Compound; Space group; Case; Theory; Remark; Result
Ac2MnO5; I4/m; -; ML-DFT-r2SCAN; -; effective mass of electrons 2.60 m0
NaZn2Si3O9H; No. 2; Si monovacancy; ML-DFT-HSE06; further charges may be stable; ε(+/0) − E_v 1.72 eV
crystalline RuYN2/a-Al2O3 interface; -; -; ML-DFT-r2SCAN; a learned potential made the glass; unrelaxed W_sep 2.04 J/m²
Cd3Mg2Se5; No. 119; -; ML-DFT-r2SCAN; -; ε_s 8.4
ZrZnSiO5; No. 15; -; ML-DFT-r2SCAN; -; ε_∞ 3.55
Pr4Na5Si4O16F; No. 82; substitutional N impurity at the O site; ML-r2SCAN with HSE06 band edges; "further charges may be stable; 4f levels left out"; ε(0/-) − E_v 2.56 eV
Au4Mg2Ca; No. 139; -; ML-DFT-r2SCAN; -; ΔH_f -0.66 eV atom⁻¹
N-phase NbNaO3; -; -; ML-DFT-r2SCAN; -; hole eff. mass 3.24 m0
glassy Ti0.74Al0.19La0.07O1.87; -; -; ML-r2SCAN+rVV10; a learned potential made the glass; formation energy per atom (E_form) -3.34 eV atom⁻¹
In0.5Ga0.5As0.5P0.5/indium arsenide heterostructure on a (001) In0.34Al0.66As substrate; -; -; ML-HSE06 + spin-orbit coupling; this method failed a lab check; E_c(InAs) - E_c(In0.5Ga0.5As0.5P0.5) -0.46 eV
orthorhombic aluminum tantalate (010) contacted by nitrogen(0001) [P6_3/mmc]; -; -; ML-r2SCAN+rVV10 with HSE06 band edges; this method failed a lab check; n-type SBH 1.92 eV
Ba18Si3Ru2O9; No. 87; -; ML-r2SCAN+rVV10; -; modulus of elasticity in shear 20.6 GPa
Pb(111) on HfSiO4(100) (zircon structure); -; -; ML-r2SCAN+rVV10 with HSE06 band edges; -; n-type SBH 2.26 eV
Ca8Ni2Ag; P-1; -; ML-DFT-r2SCAN; -; predicted band gap E_g 0.00 eV
rock-salt thorium monoselenide (100)/cubic carbon(110), fit 3; -; -; ML-r2SCAN+rVV10; this method failed a lab check; interface separation energy 3.25 J/m²
a-Y0.6Al0.4O1.5 gate dielectric on gallium arsenide; -; -; ML-r2SCAN with hybrid band edges; "a learned potential made the glass; this method failed a lab check"; electron barrier height 2.05 eV